SrSi2B2O8 (space group P-1)
functional: ML-r²SCAN+rVV10
hole mass: 6 mₑ

HfGeBr4Cl2 (space group P1)
functional: ML-HSE06 hybrid DFT
estimated bandgap energy: 3.9 eV

Rb2S3 (space group Fdd2), (010) surface
functional: ML-r²SCAN+rVV10
valence band maximum below the vacuum level: 3.5 eV

In0.1875Ga0.8125As0.3125P0.6875/AlAs0.375P0.625 on GaAs(001)
functional: ML-HSE06 with spin–orbit coupling
remark: this method failed a lab check
valence band step from AlAs0.375P0.625 to In0.1875Ga0.8125As0.3125P0.6875: 0.5 eV